Surrogate-model predictions

According to estimated HSE06, substitutional Y on the Zr sublattice next to an extra, interstitial Li atom in Hf0.5Zr0.5O2 in hafnia's polar orthorhombic form, with Hf and Zr in alternate (001) planes has a charge-neutral pair binding energy of 4.91 eV.
According to estimated HSE06, Lu on Si's site next to Mn on Si's site in beta-Si3N4 (P63/m) has a binding energy of the complex formed via Lu_Si(-1) + Mn_Si(-2) → Lu_Si–Mn_Si(-3) of -1.05 eV.
According to ML-predicted HSE06, La on B's site next to Sn on B's site in BN (F-43m) (remark: shallow levels aren't counted) has a ε(+1/-1) above the valence band maximum of 4.97 eV.
At the ML-predicted HSE06 level, Ge on the In site paired with a Li atom occupying an In site in bixbyite In2O3 (Ia-3) (remark: shallow levels aren't counted) shows a ε(0/-1) above the valence band maximum of 0.99 eV.
At the ML-r2SCAN level, Ga atom at an interstitial site in the 0 charge state in BeO (P63mc) (wurtzite) shows a migration barrier of 0.93 eV.
At the ML-predicted HSE06 level, Si substituting for Sn next to a vacant O site in tetragonal rutile SnO2 shows a binding energy for Si_Sn(0) + v_O(+2) → Si_Sn–v_O(+2) of 0.85 eV.
At the surrogate HSE06 level, a Fe_Si substitution paired with selenium substituting for oxygen in α-quartz SiO2 (P3221) shows a binding energy (positive if they attract) (Fe_Si(0) + Se_O(+1) → Fe_Si–Se_O(+1)) of 2.55 eV.
According to estimated HSE06, Sb on Si's site next to Ti on Si's site in 4H-SiC has an energy gain upon Sb_Si(+1) + Ti_Si(-1) → Sb_Si–Ti_Si(0) of 0.48 eV.
According to ML-HSE06, the Ag_Si-N_Si pair in diamond cubic Si has a binding energy (positive if they attract) (Ag_Si(-1) + N_Si(0) → Ag_Si–N_Si(-1)) of 2 eV.
According to surrogate HSE06, the +2 state of vacancy-assisted Mo on B sites (with V_B) in zinc-blende BAs has a rate-limiting migration barrier of 4.01 eV.
According to ML-predicted HSE06, a complex of an Al_Ca substitution and a H atom at an interstitial site in fluorite CaF2 has a pair binding energy at total charge -2 of 0.28 eV.
At the ML-r2SCAN level, interstitial F atoms, q = -1 in zinc-blende ZnS shows an energy barrier for diffusion (excluding formation) of 1.14 eV.
According to ML-estimated r2SCAN, C atom at an interstitial site, q = +2 in zinc-blende CdTe has a migration energy of 0.75 eV.
According to ML-r2SCAN, C migration by the vacancy mechanism in Sc2O3 (Ia-3) (bixbyite, on O's site, paired with a vacancy of O, charge 0) has a hopping barrier for long-range diffusion of 2.02 eV.
At the ML-predicted HSE06 level, a beryllium atom occupying a gallium lattice site next to an interstitial vanadium atom in monoclinic Ga₂O₃ shows a binding energy (positive if they attract) (Be_Ga(-1) + vanadium_i(+2) → Be_Ga–vanadium_i(+1)) of 1.59 eV.
According to ML-estimated HSE06, K at an interstitial site next to Cu at an interstitial site in monoclinic HfO2 has a fixed-charge binding energy for Cu_i(+1) + K_i(+1) → Cu_i–K_i(+2) of -0.02 eV.
At the estimated HSE06 level, an extra, interstitial iron atom paired with interstitial oxygen in wurtzite GaN (remark: shallow levels aren't counted) shows a ε(+2/+1) referenced to the valence band edge of 1.09 eV.
According to surrogate HSE06, Ni migration by the vacancy mechanism in Y2O3 (Ia-3) (bixbyite, on Y's site, paired with a vacancy of Y, charge +4) has a long-range migration barrier of 2.96 eV.
At the surrogate HSE06 level, Li on In's site next to interstitial Be in zinc-blende InP (F-43m) shows a binding energy (positive if they attract) (Fermi level at the conduction band's bottom) of 2.11 eV.
At the ML-estimated HSE06 level, vanadium diffusing interstitially in garnet Y<sub>3</sub>Al<sub>5</sub>O<sub>12</sub> (Ia-3d) (doubly positive) shows a migration barrier of 1.08 eV.
At the surrogate HSE06 level, Mg at a Ga site paired with the In vacancy in CuAu-type InGaAs2 (an ordered alloy) shows a binding energy when E_F lies at mid-gap of 0.39 eV.
According to ML-predicted r2SCAN, the +2 state of the Ta interstitial in SiGe, ordered as zinc blende (the real alloy is random) has a diffusion barrier of 2.12 eV.
At the surrogate HSE06 level, Ba(i), q = +2 in YOF (rhombohedral) shows a rate-limiting migration barrier of 1.93 eV.
At the ML-predicted HSE06 level, substitutional Ge on the W sublattice paired with P in place of one Se atom in 2H-WSe2 (remark: shallow levels aren't counted) shows a E(-1/-2) − E_VBM of 0.92 eV.
At the ML-r2SCAN level, C(O) diffusing via V(O) carrying total charge -2 in GeO2 (P3121) (α-quartz) shows an energy barrier for diffusion (excluding formation) of 3.43 eV.
At the surrogate HSE06 level, N on interstitial sites in charge state -3 in ZnO (P63mc) (wurtzite) shows a long-range migration barrier of 1.7 eV.
According to ML-HSE06, a nearest-neighbor pair of a H interstitial and Zr replacing a C atom in diamond has a binding energy with the Fermi level at mid-gap of 0.37 eV.
According to ML-HSE06, the Na_Al-P_N complex in wurtzite AlN (remark: shallow levels aren't counted) has a transition level above valence band (+3/+2) of 1.03 eV.
According to ML-predicted r2SCAN, Ta interstitial carrying total charge 0 in ZrSiO4 (I41/amd) (zircon-type) has a migration enthalpy of 0.65 eV.
According to ML-estimated HSE06, a Hf_Ce substitution paired with a Ce vacancy in ceria (CeO2) (Fm-3m) has a binding energy in the neutral charge state of 0.51 eV.
According to ML-HSE06, Hf occupying one Ga site adjacent to an extra C atom between lattice sites in zinc-blende GaP (F-43m) has a binding energy with pair and constituents neutral of 1.74 eV.
According to surrogate r2SCAN, the +1 state of interstitially diffusing Mo in Al2O3 (θ-phase) has a hopping barrier for long-range diffusion of 0.72 eV.